Formula	Method	Remark	Work of separation [J m⁻²]
W(111) (Pm-3n)/Ta4N5(001) (I4/m) stack	ML-r2SCAN+rVV10	this method failed a lab check	4.21
TaNi3(100) (Pmmn)/SrPd2(111) (Fd-3m) stack	ML-r2SCAN+rVV10	this method failed a lab check	2.67